ML-r2SCAN predicts that tetragonal Y-Mg-Fe-Ga compound Y2MgFe3Ga4 (P-4m2, No. 115) has an ε″ (interband, 0.75 eV) of 46.1. ML-r2SCAN with HSE06 band edges gives HfIr3 deposited on 4H-SiC(0001) (remark: this method failed a lab check) a Schottky barrier Φ_p of 1.61 eV. ML-r2SCAN shifted to the HSE06 gap+SOC predicts that PrInSe3 (R3m) has an ordinary refractive index at 589 nm of 3.05. ML-r2SCAN gives NbIn2TeO8 (Cmmm) an ε″ (interband, 3 eV) of 0.94.